Values estimated by a neural network for known or invented materials (not calculations).

With ML-DFT-r2SCAN, we obtain for amorphous Zr48Y43Si9 oxide (remark: a learned potential made the glass) a static dielectric constant ε_0 of 19.8.

Calculations on La2Pd6Ge (Fm-3m) with ML-DFT-r2SCAN yield a shear modulus μ of 20.1 GPa.

Calculations on the (001) surface of La5In2Ga2Si (I4/m) with ML-DFT-r2SCAN yield a surface energy per unit area of 0.81 J/m².

With ML-DFT-r2SCAN, we obtain for Ag7Cu6Ta4K3S18 (No. 8) a hole effective mass m_h* of 1.65 m_0.